Surrogate-model predictions

When P63/mmc V2GaC(10-10) on I4/mmm Ba2ZrS4(110) is calculated with ML-estimated r²SCAN+rVV10 (remark: this method failed a lab check: work of separation), the interface separation energy is 0.93 J m⁻².
When cubic TiIr$_3$ (110) grown on cubic LaMg (111) is calculated with ML-estimated r²SCAN+rVV10, the interface separation energy is 4.06 J m⁻².
When rhombohedral Ni$_3$Se$_2$ (01$\bar{1}$2) grown on rhombohedral KYS$_2$ (10$\bar{1}$4) is calculated with ML-estimated r²SCAN+rVV10 (remark: this method failed a lab check: work of separation), the interface separation energy is 0.42 J m⁻².
We ran ML-estimated r²SCAN+rVV10 on cubic Th (100) grown on cubic Gd$_2$Ti$_2$O$_7$ (100) (remark: this method failed a lab check: work of separation) and found that its interface separation energy is 2.09 J m⁻².
We ran ML-estimated r²SCAN+rVV10 on cubic TiW (100) [bcc (100)] grown on orthorhombic BaSiO$_3$ (001) (remark: this method failed a lab check: work of separation) and found that its interface separation energy is 1.27 J m⁻².
When the rhombohedral RbLaS2(0001)/cubic RbI(110) interface is calculated with ML-estimated r²SCAN+rVV10, the interface separation energy is 0.29 J m⁻².
We ran ML-estimated r²SCAN+rVV10 on hexagonal Nb$_3$Se$_4$ (10$\bar{1}$0) grown on cubic BaSnO$_3$ (110) (remark: this method failed a lab check: work of separation) and found that its interface separation energy is 1.57 J m⁻².
We ran ML-estimated r²SCAN+rVV10 on orthorhombic Cu$_3$Sn (001) grown on cubic ThSe (100) and found that its interface separation energy is 1.65 J m⁻².